Compound & Space group & Method & Hole mass [m_e] \\
\hline
Rb6H18Cl3InO3Te3 & P-1 & ML-r2SCAN+rVV10 & 7 \\
Ta$_{2}$BaN$_{4}$ & Fd$\bar{3}$m, #227 & ML-r2SCAN meta-GGA & 0.8 \\
RbS2IO8 & C2/m & ML-r2SCAN meta-GGA & 8 \\
V$_{2}$Te$_{3}$I$_{4}$ & P$\bar{3}$m1, #164 & ML-r2SCAN meta-GGA & 2.4 \\
Al$_{20}$Si$_{3}$P$_{3}$N$_{21}$ & P4$_{2}$nm, #102 & ML-r2SCAN meta-GGA & 1.6 \\
CuBeKBr$_{4}$ & P2$_{1}$/m, #11 & ML-r2SCAN+rVV10 & 3.0 \\
AgCaSrF$_{5}$ & P4/mmm, #123 & ML-r2SCAN meta-GGA & 4 \\
HfTeSe$_{4}$ & C2/m, #12 & ML-r2SCAN+rVV10 & 0.28 \\
WZr$_{3}$Hf$_{3}$EuO$_{16}$ & P2$_{1}$/c, #14 & ML-r2SCAN meta-GGA & 48 \\
PdLi$_{3}$Br$_{7}$ & Cm, #8 & ML-r2SCAN+rVV10 & 2.2 \\
PaKBr$_{6}$ & C2/m, #12 & ML-r2SCAN+rVV10 & 2.3 \\
Ti$_{2}$Ho$_{4}$O$_{7}$S$_{3}$ & I4$_{1}$/amd, #141 & ML-r2SCAN meta-GGA & 1.0 \\